Learned estimates of DFT results for materials that may not exist (not first-principles results).

Q: What does ML-r²SCAN give for a-Al–Zr–O (37.2 at.% Al, 2.4 at.% Zr and 60.5 at.% O) (remark: a learned potential made the glass)?
A: The static dielectric constant is 9.3.

Q: What does ML-r²SCAN give for amorphous Si-Ti-O (cation ratio Si:Ti = 63:37) (remark: a learned potential made the glass)?
A: The static dielectric constant is 7.08.

Q: What does ML-r²SCAN give for amorphous Sb52B31Al12P5 oxide (remark: a learned potential made the glass)?
A: The static dielectric constant is 10.4.

Task: estimate the ML-r²SCAN result for amorphous silicon tantalum oxide (Ta/(Si+Ta) = 0.45) (remark: a learned potential made the glass).
Answer: static dielectric constant 8.3